Compound, Space group, Functional, Estimated bandgap [eV]
Ti2FeRh2CuY2, P-4m2, ML-DFT-r2SCAN, 0.00
Ca2CuAg3GeSb4Pd9, P4/nmm, ML-DFT-r2SCAN, 0.00
Na4GeNb2TeO12, C2/m, ML-DFT-r2SCAN, 2.98
La2BaSb2, I4/mmm, ML-r2SCAN+rVV10, 0.00
NiPt2CoLa8, P2/m, ML-DFT-r2SCAN, 0.00
Ga5In5Y4La4Ge4, R32, ML-DFT-r2SCAN, 0.00
NbNCl, Pmmn, ML-DFT-r2SCAN, 0.00
SrCaBiTaO6, P21, ML-DFT-r2SCAN, 3.52